Surrogate-model predictions

crystal	functional	remark	work of separation [J/m²]
monoclinic Ta6S(001) deposited on monoclinic TaSb2(001)	surrogate r²SCAN+rVV10	-	4.33
hexagonal Be(0001) deposited on tetragonal V8N(100)	surrogate r²SCAN+rVV10	-	4.57
Fm-3m Rh2P(110) on P63/mmc Co(0001)	surrogate r²SCAN+rVV10	-	3.44
trigonal MgO2H2(0001) deposited on triclinic HfZrO4(001) [baddeleyite (001)]	surrogate r²SCAN+rVV10	-	0.67
orthorhombic Ca3SiO(110) deposited on rhombohedral Al4C3(0001)	surrogate r²SCAN+rVV10	-	0.98
TiAl3-type NbGa3(112) deposited on monoclinic BiVO4(010)	surrogate r²SCAN+rVV10	this method failed a lab check: work of separation	1.38
Fm-3m NdSe(100) on P-6m2 WC(10-10)	surrogate r²SCAN+rVV10	-	2.79
Fe2P-type Pd2Si(0001) deposited on trigonal GeO2(10-10)	surrogate r²SCAN+rVV10	this method failed a lab check: work of separation	2.4
tetragonal Mo3B2(100) deposited on orthorhombic BaPd(111)	surrogate r²SCAN+rVV10	-	2.72
Im-3m Mo(100) on Pnma Ni3B(010)	surrogate r²SCAN+rVV10	-	5.27
orthorhombic HfSi(110) deposited on orthorhombic IrGe(001)	surrogate r²SCAN+rVV10	-	3.15
hexagonal CuS(0001) deposited on cubic TaIr3(111)	surrogate r²SCAN+rVV10	-	2.6
rhombohedral GeSb2Te4(0001) deposited on trigonal MgO2H2(0001)	surrogate r²SCAN+rVV10	-	0.22
hexagonal Ru(10-10) deposited on orthorhombic In4Se3(100)	surrogate r²SCAN+rVV10	this method failed a lab check: work of separation	2.67
TiAl3-type NbGa3(101) deposited on cubic Laves phase MgCu2(110)	surrogate r²SCAN+rVV10	-	3.22
orthorhombic BiTi8O7(010) deposited on rock-salt NbN(100)	surrogate r²SCAN+rVV10	-	2.16
I4/m Nb21S8(100) on I4/mmm HfH2(101)	surrogate r²SCAN+rVV10	-	2.62
face-centered cubic Au(111) deposited on tetragonal Th2N2Te(103)	surrogate r²SCAN+rVV10	this method failed a lab check: work of separation	1.35
GdFeO3-type SrRuO3(100) deposited on hexagonal Nb4AlC3(0001)	surrogate r²SCAN+rVV10	-	3.45
tetragonal ZnSiAs2(110) deposited on tetragonal InGaSb2(100) [zincblende (110)]	surrogate r²SCAN+rVV10	-	0.74
P-Ti3AlC(100) deposited on cubic Laves phase LuIr2(100)	surrogate r²SCAN+rVV10	-	3.92
monoclinic TaON(100) deposited on tetragonal CsAuCl3(001)	surrogate r²SCAN+rVV10	-	0.29
cubic HfC(100) deposited on ε-Ni3N(0001)	surrogate r²SCAN+rVV10	-	3.47
La(111)/TiSi2(010) (C49 structure)	surrogate r²SCAN+rVV10	this method has passed no lab check, and failed one on pairs that react	2.7